| Compound | Symmetry | Theory | Product of resistivity and electron mean free path along the least favourable axis [×10⁻¹⁶ Ω m²] |
|---|---|---|---|
| CoPdIrO₆ | P-31c, No. 163 | ML-r2SCAN+U | 260 |